Task: estimate the ML-r²SCAN result for Ca4Hf2Ti2Te8S3 (C2/m).
Answer: predicted band gap 0.0 eV